ML-r2SCAN+rVV10 gives La2SiO5 in C2/c an estimated band gap of 5.0 eV.
ML-r²SCAN predicts that SnAgF5 in Immm has an electron effective mass of 0.6 electron masses.
ML-r2SCAN+U gives IrNiLu2O6 in P-1 a hole mass of 4 m_e.
ML-RPBE gives the (411) surface of Zr4NbNi3 in I4/mcm an adsorption energy of CO by RPBE of -2.7 eV.
ML-HSE06 gives a-Ga17Si11Te72 (at.%) (remark: a learned potential made the glass) an estimated gap without tail states of 1.4 eV.
ML-r²SCAN predicts that a-Si0.52Al0.48O0.9N0.57 (remark: a learned potential made the glass) has a static dielectric constant of 8.
ML-HSE06 gives ScBe3Ba3Sr6LiS14 in Pm an estimated band gap of 2.9 eV.
ML-r2SCAN with HSE06 band edges predicts that YH2 on AlGaN2(000-1) (remark: this method failed a lab check) has an electron barrier of 1.6 eV.
an ML model of the study of a defect (r2SCAN+rVV10, against HSE06's band edges) predicts that the point defect Sc_Ba in ordered Ba0.5Ca0.5S in Pnma (remark: further charges may be stable) has a defect's formation energy in mid-gap, under the growth that favours it of 0.3 eV.
ML-r2SCAN+rVV10 with HSE06 band edges gives a CuGaSe2(110)/MoSe2(0001) stack a valence offset (film less substrate) of -0.2 eV.
ML-r²SCAN gives ZnNiP2O7 in C2 an electronic permittivity of 3.2.
ML-HSE06 gives SnMn4Te2 in I4/mmm an estimated band gap of 1.2 eV.
ML-r2SCAN, from the Fermi surface gives Pd3K2P2 in Cmcm a mean plasma frequency of 2.7 eV.
ML-r2SCAN+rVV10 with HSE06 band edges predicts that an AgScSe2(10-12)/CaGa4O7(100) stack has a valence offset (film less substrate) of 2.8 eV.
ML-r2SCAN+rVV10 gives HfC(100) on top of WS2(0001) (remark: this method failed a lab check) a work of separation of 0.6 J/m².
ML-r2SCAN+rVV10 predicts that the Cu3Se2O6I2 bilayer (remark: this method failed a lab check) has a work of separation of 0.26 J/m².